cubic silver chloride (100) grown on tetragonal AlInP2(001) [zincblende (100)], fit 4 was studied in ML-r2SCAN+rVV10 with HSE06 band edges, where its valence offset (film less substrate) equals -0.8 eV.